Machine-learning estimates, not calculations

| Crystal | Space group | Case | Functional | Remark | Result |
|---|---|---|---|---|---|
| anatase TiO2 | I41/amd | substitutional Cu on the Ti site next to a single Ag atom replacing Ti | ML-HSE06 | - | fixed-charge binding energy for Ag_Ti(+1) + Cu_Ti(0) → Ag_Ti–Cu_Ti(+1) 0.7 eV |
| β-Si3N4 | - | Bi atom at an interstitial site carrying total charge +1 | estimated HSE06 | - | rate-limiting migration barrier 0.19 eV |
| low quartz (SiO2) | - | 1NN complex of one O atom in an interstitial position with the F-on-O substitution | estimated HSE06 | shallow levels aren't counted | location of ε(0/-1) above the valence band edge 2.4 eV |
| rhombohedral perovskite LaAlO3 | - | complex of Cd on the La site and Zn on the La site | ML-estimated HSE06 | - | binding energy associated with Cd_La(-1) + Zn_La(-1) → Cd_La–Zn_La(-2) 0.09 eV |
| bulk 2H-MoS2 | - | Al interstitial carrying total charge +3 | ML-estimated r2SCAN | - | long-range migration barrier 1.25 eV |
| rutile GeO2 | - | interstitial Fe atom in the +3 charge state | ML-HSE06 | - | migration enthalpy 0.76 eV |
| α-Al2O3 | - | nearest-neighbour configuration of Be at a site normally held by Al and Ca occupying one Al site | ML-HSE06 | shallow levels aren't counted | +1/0 charge-state transition energy above the VBM 0.92 eV |
| B1 MgO | - | Mn-on-Mg substitution and Li substituting for Mg side by side | ML-estimated HSE06 | shallow levels aren't counted | +1/0 level relative to the VBM 1.92 eV |
| Hf0.5Zr0.5O2 in hafnia's polar orthorhombic form, with Hf and Zr in alternate (001) planes | - | Ge on Hf's site next to Mg on Hf's site | ML-predicted HSE06 | - | energy released by the reaction Ge_Hf(0) + Mg_Hf(-2) → Ge_Hf–Mg_Hf(-2) 0.26 eV |
| crystalline InGaZnO4, with Ga and Zn ordered in rows | - | P on Zn's site next to W on In's site | ML-estimated HSE06 | shallow levels aren't counted | transition level above valence band (+4/+3) 1.95 eV |
| monoclinic HfO2 | - | interstitial Mn next to interstitial N | surrogate HSE06 | - | binding energy of the complex formed via Mn_i(0) + N_i(-3) → Mn_i–N_i(-3) 0.56 eV |
| hafnon, HfSiO4 | - | 1NN complex of As occupying one Hf site with the K interstitial | ML-HSE06 | - | binding energy with pair and constituents neutral 4.64 eV |
| zinc-blende GaAs | F-43m | nearest-neighbor pair of copper substituting for gallium and silver on the gallium site | ML-HSE06 | shallow levels aren't counted | (-1/-2) level measured from the valence band maximum 0.43 eV |
| zinc-blende GaSb | - | substitutional Si on the Sb site next to Nb occupying one Ga site | surrogate HSE06 | - | binding energy (positive if they attract) (Fermi level at the conduction band's bottom) 0.01 eV |
| wurtzite ZnO | - | nearest-neighbor pair of an extra, interstitial Cr atom and Cu at a Zn site | ML-predicted HSE06 | shallow levels aren't counted | ε(+2/+1) − E_V 1.15 eV |
| bixbyite Y2O3 | - | single Hf atom replacing Y next to Se on the O sublattice | surrogate HSE06 | - | binding energy evaluated at mid-gap 0.35 eV |
| zircon (ZrSiO4) | - | P-on-Si substitution directly beside a single Cl interstitial | ML-predicted HSE06 | shallow levels aren't counted | position of the +2/+1 level above the VBM 2.8 eV |
| m-ZrO2 | - | W_Zr substitutional defect with an extra Mn atom between lattice sites as its nearest neighbour | ML-predicted HSE06 | - | energy released by the reaction W_Zr(+2) + Mn_i(+2) → W_Zr–Mn_i(+4) -0.48 eV |
| diamond-cubic Ge | Fd-3m | Cl on Ge's site next to a vacancy of Ge | surrogate HSE06 | - | binding energy when E_F lies at mid-gap 3.36 eV |
| wurtzite AlN | - | nearest-neighbour pair of C at an interstitial site and the N_i defect | ML-estimated HSE06 | - | energy released by the reaction C_i(0) + N_i(-1) → C_i–N_i(-1) 2.03 eV |
| 4H-SiC | - | first-neighbour pair formed by one Fe atom in an interstitial position and Cl occupying one C site | estimated HSE06 | - | pair binding energy (Cl_C(+1) + Fe_i(0) → Cl_C–Fe_i(+1)) 0.87 eV |
| garnet Y3Al5O12 | - | Mo_i in charge state +2 | estimated r2SCAN | - | energy barrier for diffusion (excluding formation) 1.2 eV |
| beta-Ga2O3 | C2/m | Fe on Ga's site next to interstitial Na | ML-estimated HSE06 | - | stabilization energy of the pair in Fe_Ga(0) + Na_i(+1) → Fe_Ga–Na_i(+1) 0.05 eV |
| wurtzite GaN | - | C_Ga-I_N pair | ML-estimated HSE06 | - | binding energy with the Fermi level at mid-gap 0.5 eV |